# Values estimated by a neural network (not calculations)

We ran ML-r²SCAN with HSE06's shift on amorphous Hf51Ta37Si8La4 oxide (remark: a learned potential made the glass; this method failed a lab check) and found that its predicted optical band gap (Tauc) is 5.0 eV.